* P4/nmm TmOI(001) on Fd-3m HgGa2O4(100): ML-r2SCAN+rVV10 with HSE06 band edges (remark: 4f levels left out) valence-band offset (TmOI minus HgGa₂O₄) 0.98 eV
* Fm-3m SnTe(111) on Pnma GeS(001): ML-r2SCAN+rVV10 with HSE06 band edges valence-band offset (SnTe minus GeS) 0.91 eV
* P42/mnm CoF2(100) on Pmn21 Cu2HgSiSe4(010): ML-r2SCAN+rVV10 with HSE06 band edges valence-band offset (CoF₂ minus Cu₂HgSiSe₄) -1.99 eV
* CaCN₂(011̄2)/InP(110) interface: ML-r2SCAN+rVV10 with HSE06 band edges valence-band offset (CaCN₂ minus InP) -1.32 eV